Machine-learning estimates, not calculations

[surrogate HSE06 hybrid DFT] cubic boron nitride, S atom occupying a N lattice site complexed with a Ni interstitial (remark: shallow levels aren't counted): acceptor ionization energy (0/-) = 4.71 eV
[ML-predicted HSE06 hybrid DFT] cubic scandium oxide, Cu interstitial complexed with a H interstitial (remark: shallow levels aren't counted): (3+/2+) level's depth below the conduction band minimum = 3.75 eV
[surrogate HSE06 hybrid DFT] Si (silicon), Ag on a lattice site complexed with Al on a lattice site: association energy (positive means attraction) for EF at the VBM = 1.32 eV
[ML-estimated HSE06 hybrid DFT] zinc-blende boron arsenide, Cl atom occupying an As lattice site complexed with an Y atom occupying a B lattice site (remark: shallow levels aren't counted): (+/0) level relative to the valence band maximum = 1.09 eV
[estimated HSE06 hybrid DFT] ZnS [F-43m], Ge migration by the interstitial mechanism, zinc-blende, charge +2: migration barrier = 0.94 eV
[estimated HSE06 hybrid DFT] GaN (gallium nitride), Zr atom occupying a Ga lattice site complexed with a Be interstitial: association energy (positive means attraction) for Zr_Ga⁺ + Beᵢ²⁺ + 2 e⁻ -> (Zr_Ga–Beᵢ)⁺ = -0.08 eV
[estimated HSE06 hybrid DFT] 2H-tungsten disulfide [P6₃/mmc], In atom occupying a W lattice site complexed with a C interstitial (remark: shallow levels aren't counted): acceptor ionization energy (0/-) = 0.95 eV
[ML-estimated HSE06 hybrid DFT] HfZrO₄ (HZO) [Pc], Na atom occupying a Zr lattice site complexed with a Na atom occupying a Zr lattice site, ordered arrangement of the alloy atoms (remark: shallow levels aren't counted): (-/2-) level relative to the valence band maximum = 1.11 eV
[surrogate HSE06 hybrid DFT] InGaZnO₄ (IGZO) [P2/m], P atom occupying a Ga lattice site complexed with a Si atom occupying an In lattice site, ordered arrangement of the alloy atoms: association energy (positive means attraction) for P_Ga²⁺ + Si_In⁺ -> (P_Ga–Si_In)³⁺ = -0.22 eV
[estimated HSE06 hybrid DFT] GaAs (gallium arsenide), As on the Ga site complexed with a Na interstitial: association energy (positive means attraction) for As_Ga²⁺ + Naᵢ⁺ -> (As_Ga–Naᵢ)³⁺ = -0.7 eV
[ML-r2SCAN meta-GGA] GaSb [F-43m], Co migration by the interstitial mechanism, zinc-blende, charge +3: migration barrier = 0.88 eV
[ML-HSE06 hybrid DFT] 4H-SiC [P63mc], As on Si's site next to Na on Si's site: association energy (positive means attraction) for As_Si⁺ + Na_Si⁰ -> (As_Si–Na_Si)⁺ = 0.26 eV